Values estimated by a neural network for possibly hypothetical materials (not simulated directly):

We ran ML-PBE0 on triclinic ErFeO3 (P-1, #2) (remark: without LO-TO splitting) and found that its highest zone-center phonon is 692 cm-1.